Y2Cs3I9 (space group P63/mmc, hexagonal); ML-r2SCAN; r2SCAN gap without the coupling: 2.96 eV
YRb3Sb2O6 (space group P-3m1, trigonal); ML-r2SCAN; r2SCAN gap without the coupling: 3.27 eV
InSr3N3 (space group P63/m, hexagonal); ML-r2SCAN; r2SCAN gap without the coupling: 0.71 eV
La2BrF5 (space group Pm, monoclinic); ML-r2SCAN; r2SCAN gap without the coupling: 5.05 eV
Cd7Li2As2S8Cl6 (space group P21/m, monoclinic); ML-r2SCAN; r2SCAN gap without the coupling: 2.27 eV
SrCa2As2 (space group P-3m1, trigonal); ML-r2SCAN; r2SCAN gap without the coupling: 1.81 eV
OsMgSe4 (space group Pna21, orthorhombic); ML-r2SCAN; r2SCAN gap without the coupling: 0.60 eV
C11H13N2O2PS (space group P-1, triclinic); ML-r2SCAN; r2SCAN gap without the coupling: 3.31 eV